Machine-learning estimates, not calculations

* Pd(111) on SrVO3(110) (cubic perovskite structure): ML-predicted r2SCAN+rVV10 (remark: this method has passed no lab check, and failed one on pairs that react) work of separation 1.3 J/m²
* TbAs(100)/RuSe2(100) junction: ML-predicted r2SCAN+rVV10 (remark: this method failed a lab check: work of separation) work of separation 1.2 J/m²
* Nb(110)/Rh(110) junction: ML-predicted r2SCAN+rVV10 work of separation 5.8 J/m²
* Ba2HfS4(001)/BP(110) junction: ML-predicted r2SCAN+rVV10 work of separation 0.5 J/m²